# Predictions of a model fitted to DFT for real and hypothetical materials (not first-principles results)

Task: estimate the ML-r²SCAN+rVV10 result for amorphous Mo₄₁Pt₄₀Si₅B₁₄ (at.%, 2.803 g/cc) (remark: a learned potential made the glass).
Answer: energy of formation 0.00 eV per atom

Q: What does ML-r²SCAN+rVV10 give for amorphous (SiO₂)₀.₄₃₇(GeO₂)₀.₃₁₂(Y₂O₃)₀.₁₄₄(Al₂O₃)₀.₁₀₆ (remark: a learned potential made the glass)?
A: The energy of formation is -2.88 eV per atom.

Q: What does ML-r²SCAN+rVV10 give for amorphous Sn₂₃Ge₁₉Se₅₈ (at.%) (remark: a learned potential made the glass)?
A: The energy of formation is -0.25 eV per atom.

Task: estimate the ML-r2SCAN result for amorphous Zr₆₇Ti₂₅B₈ (at.%) (remark: a learned potential made the glass).
Answer: energy of formation 0.06 eV per atom

Q: What does ML-r²SCAN+rVV10 give for amorphous (Ta₂O₅)₀.₅₈₉(Bi₂O₃)₀.₁₉₆(TiO₂)₀.₂₁₄ (remark: a learned potential made the glass)?
A: The energy of formation is -2.79 eV per atom.

Task: estimate the ML-r²SCAN+rVV10 result for amorphous Si58W42 at 2.618 g/cm³ (remark: a learned potential made the glass).
Answer: energy of formation 0.27 eV per atom

Q: What does ML-r²SCAN+rVV10 give for amorphous Ta84Ti11Zr5 oxide (remark: a learned potential made the glass)?
A: The energy of formation is -3.08 eV per atom.

Q: What does ML-r²SCAN+rVV10 give for amorphous As29Ge3Se62S6 (remark: a learned potential made the glass)?
A: The energy of formation is -0.03 eV per atom.

Task: estimate the ML-r²SCAN+rVV10 result for amorphous Al₀.₇₇Sr₀.₁₅Ca₀.₀₈O₁.₂₆₄N₀.₀₈₁ (remark: a learned potential made the glass).
Answer: energy of formation -3.13 eV per atom

Task: estimate the ML-r²SCAN+rVV10 result for amorphous Si72Ti28 oxynitride with 11% N (remark: a learned potential made the glass).
Answer: energy of formation -2.79 eV per atom

Q: What does ML-r²SCAN+rVV10 give for amorphous (Ga₂O₃)₀.₈₀₂(ZrO₂)₀.₁₉₈ (remark: a learned potential made the glass)?
A: The energy of formation is -2.21 eV per atom.

Task: estimate the ML-r²SCAN+rVV10 result for amorphous (In₂O₃)₀.₂₆₆(SnO₂)₀.₃₆₇(SiO₂)₀.₃₆₇ (remark: a learned potential made the glass).
Answer: energy of formation -2.11 eV per atom

Q: What does ML-r²SCAN+rVV10 give for amorphous As₁₁Se₃S₈₆ (at.%) (remark: a learned potential made the glass)?
A: The energy of formation is 0.05 eV per atom.

Task: estimate the ML-r²SCAN+rVV10 result for amorphous (La₂O₃)₀.₆₇(Ga₂O₃)₀.₂₄(In₂O₃)₀.₀₉ (remark: a learned potential made the glass).
Answer: energy of formation -3.15 eV per atom

Task: estimate the ML-r²SCAN+rVV10 result for amorphous (HfO₂)₀.₈₅₃(SrO)₀.₁₃₂(Al₂O₃)₀.₀₁₅ (remark: a learned potential made the glass).
Answer: energy of formation -3.70 eV per atom

Task: estimate the ML-r²SCAN+rVV10 result for amorphous (In₂O₃)₀.₆₁₃(SnO₂)₀.₂₇₄(TiO₂)₀.₁₁₃ (remark: a learned potential made the glass).
Answer: energy of formation -1.90 eV per atom

Q: What does ML-r²SCAN+rVV10 give for amorphous (SiO₂)₀.₇₅(B₂O₃)₀.₁₆₉(La₂O₃)₀.₀₈₁ (remark: a learned potential made the glass)?
A: The energy of formation is -2.97 eV per atom.

Q: What does ML-r²SCAN+rVV10 give for amorphous In84Al9Ba7 oxide (remark: a learned potential made the glass)?
A: The energy of formation is -1.99 eV per atom.

Q: What does ML-r²SCAN+rVV10 give for amorphous Ge₁₀Sb₂₃Te₆₇ (at.%) (remark: a learned potential made the glass)?
A: The energy of formation is 0.04 eV per atom.

Q: What does ML-r²SCAN+rVV10 give for amorphous (WO₃)₀.₆₄₁(In₂O₃)₀.₂₈₂(SnO₂)₀.₀₇₇ (remark: a learned potential made the glass)?
A: The energy of formation is -2.08 eV per atom.

Task: estimate the ML-r²SCAN+rVV10 result for amorphous (WO₃)₀.₅₄(ZrO₂)₀.₂₆(SiO₂)₀.₂ (remark: a learned potential made the glass).
Answer: energy of formation -2.66 eV per atom

Task: estimate the ML-r²SCAN+rVV10 result for amorphous Y66Al34 oxide (remark: a learned potential made the glass).
Answer: energy of formation -3.65 eV per atom

Task: estimate the ML-r²SCAN+rVV10 result for amorphous Sb23S46Te31 (remark: a learned potential made the glass).
Answer: energy of formation -0.04 eV per atom

Q: What does ML-r²SCAN+rVV10 give for amorphous (TiO₂)₀.₅₃(GeO₂)₀.₃₁(SiO₂)₀.₁₆ (remark: a learned potential made the glass)?
A: The energy of formation is -2.73 eV per atom.

Task: estimate the ML-r²SCAN+rVV10 result for melt-quenched amorphous Si-B-O-N (cation ratio Si:B = 80:20, N/(N+O) = 0.83) (remark: a learned potential made the glass).
Answer: energy of formation -1.29 eV per atom

Q: What does ML-r²SCAN+rVV10 give for amorphous Zr₀.₇₈Al₀.₂₂O₁.₅₄₄N₀.₂₃₁ (remark: a learned potential made the glass)?
A: The energy of formation is -3.29 eV per atom.

Q: What does ML-r²SCAN+rVV10 give for amorphous Ge26As25Se49 (remark: a learned potential made the glass)?
A: The energy of formation is -0.10 eV per atom.

Q: What does ML-r²SCAN+rVV10 give for amorphous Ge₈Si₄₉Sb₂₁Se₂₂ (at.%) (remark: a learned potential made the glass)?
A: The energy of formation is 0.02 eV per atom.

Task: estimate the ML-r2SCAN result for amorphous Cu44Zr23Ni15B18 (remark: a learned potential made the glass).
Answer: energy of formation -0.18 eV per atom

Q: What does ML-r²SCAN+rVV10 give for amorphous In₂₆Ga₁₂Se₆₂ (at.%) (remark: a learned potential made the glass)?
A: The energy of formation is -0.56 eV per atom.

Task: estimate the ML-r²SCAN+rVV10 result for amorphous Si55Ni45 oxynitride with 16% N (remark: a learned potential made the glass).
Answer: energy of formation -2.21 eV per atom

Q: What does ML-r²SCAN+rVV10 give for amorphous Zr59La41 oxide (remark: a learned potential made the glass)?
A: The energy of formation is -3.72 eV per atom.